Estimates, from a fitted model

Columns: ML-estimated specific resistance [μΩ-cm]; ML-estimated average volume per atom [Å³/atom]
Gd₁₀FeAl₃ (P6₃/mmc, #194) 164 27.6
CuGe 14.6 15.12
Ti₄Co₂N 75 12.87
CeC1.5N0.5 106 15.78
YbMn2Sn2 120 21.9
KFe₂Sb₂ 261 24.1
MnNiBi 44.1 18.79
SrSi₁.₃₉Ge₀.₆₁Pd₂ (I4/mmm, #139) 40.6 18.71
Sr₃NaN 78 36.5
Sc3Al 83 21.7
ZrAlRu (Fmmm) 107 16.85
Ni₂PbSe₂ 75 19.28
AlCMo 99 12.10
YRu₂CGe₀.₂₅Si₀.₇₅ 82 14.97
TlOs₂O₆ 345 13.72
BaCuGe 112 26.3
As₃Cr₂ 397 16.18
YCoGe₂ 47.7 17.51
V₂Au₅ (C2/m, #12) 55 16.09
SrLaScSi5Ge 78 20.7
LaHfSb3 75 27.0
Na₂₄Al₁₃₆ 17.0 19.95
VB₁₂ 38.7 7.41
Eu₃Er₅In₁₄Ni₂Ir₄ 70 22.4
Zr2TeC (P63/mmc) 40.9 17.91
Lu₃Si₄Fe₇Ni₆B₆ 127 11.41
Ti₄Pt₂O 376 14.06
Lu6Ir7Sn16 75 21.2